Estimated by a model fitted to DFT

compound, method, remark, W_sep [J/m^2]
film of cubic CoAl(110) on bcc Nb(110), ML-estimated r²SCAN+rVV10, -, 4.48
Fdd2 Y3Ge5(010) on Pm-3m HoHg(100), ML-estimated r²SCAN+rVV10, -, 2.36
Sr(001) on TaC(001) (rock salt structure), ML-estimated r²SCAN+rVV10, "this method has passed no lab check, and failed one on pairs that react", 1.38
film of C15 YRh₂(111) on orthorhombic Hf₃AlN(010), ML-estimated r²SCAN+rVV10, -, 4.23
CuPd(110)/zinc blende-structured BN(110), ML-estimated r²SCAN+rVV10, this method failed its lab check, 1.62
film of tetragonal Sn(100) on hexagonal ZnO(11-20), ML-estimated r²SCAN+rVV10, this method failed a lab check: work of separation, 0.93
film of tetragonal Fe₂B(001) on cubic RuAl(111), ML-estimated r²SCAN+rVV10, -, 4.6
film of tetragonal CuGaSe₂(110) on rhombohedral LaAlO₃(10-14), ML-estimated r²SCAN+rVV10, -, 0.86
TiAl(101) on ReB2(11−20) (rhenium diboride structure), ML-estimated r²SCAN+rVV10, "this method has passed no lab check, and failed one on pairs that react", 4.85
Sr(111) on Al-ended Nb2AlC(0001) (211 MAX structure), ML-estimated r²SCAN+rVV10, "this method has passed no lab check, and failed one on pairs that react", 1.72
film of orthorhombic PtSi(011) on cubic GeTe(111), ML-estimated r²SCAN+rVV10, this method failed a lab check: work of separation, 0.93
I4/mmm NbPd3(101) on P-3m1 CaO2H2(0001), ML-estimated r²SCAN+rVV10, this method failed a lab check: work of separation, 1.22
film of bcc K(100) on tetragonal InBi(001), ML-estimated r²SCAN+rVV10, -, 0.99
film of tetragonal CuGaSe₂(101) on cubic CuI(110), ML-estimated r²SCAN+rVV10, -, 0.48
film of tetragonal Mo₃B₂(110) on hexagonal ScB₂(0001), ML-estimated r²SCAN+rVV10, -, 6.35
film of hcp Lu(0001) on tetragonal Zr₅Te₄(100), ML-estimated r²SCAN+rVV10, -, 1.44
film of CsCl-type TbZn(100) on orthorhombic MgTi₂O₅(110), ML-estimated r²SCAN+rVV10, this method failed a lab check: work of separation, 2.58
film of orthorhombic TiGe₂(111) on fcc Pt(111), ML-estimated r²SCAN+rVV10, -, 3.44
film of cubic ScSb(100) on cubic BaO(100), ML-estimated r²SCAN+rVV10, this method failed a lab check: work of separation, 0.55
Pm-3m NdZn(100) on P-3m1 PtSe2(0001), ML-estimated r²SCAN+rVV10, -, 2.08
film of β-MoTe₂(001) on hexagonal SrPd₅(10-10), ML-estimated r²SCAN+rVV10, -, 1.44
film of tetragonal CuAl₂(211) on hexagonal Tc(0001), ML-estimated r²SCAN+rVV10, -, 4.12
Fm-3m ThP(100) on I-42d ZnSiAs2(101), ML-estimated r²SCAN+rVV10, this method failed a lab check: work of separation, 0.82
film of cubic Cs₂GeF₆(110) on hexagonal GaS(0001), ML-estimated r²SCAN+rVV10, -, 0.17
film of trigonal PtSe₂(0001) on monoclinic Nb₂Se(001), ML-estimated r²SCAN+rVV10, -, 0.81
film of orthorhombic Pt₂Ge₃(100) on hexagonal Nb₂AlC(10-10), ML-estimated r²SCAN+rVV10, -, 2.53
film of monoclinic Pd₇Se₂(001) on zinc-blende BeTe(110), ML-estimated r²SCAN+rVV10, this method failed a lab check: work of separation, 1.16
film of tetragonal CsAgO(101) on TiO₂(101) [I4₁/amd], ML-estimated r²SCAN+rVV10, -, 0.46
film of cubic InP(111)B on wurtzite CuI(10-10), ML-estimated r²SCAN+rVV10, -, 0.53
In(101)/CoSi₂(111), ML-estimated r²SCAN+rVV10, "this method has passed no lab check, and failed one on pairs that react", 1.83
Re(0001)/α-silicon nitride-structured Si₃N₄(10−10), ML-estimated r²SCAN+rVV10, this method failed its lab check, 2.72
film of tetragonal CuAl₂(110) on chalcopyrite CuBS₂(103), ML-estimated r²SCAN+rVV10, this method failed a lab check: work of separation, 1.25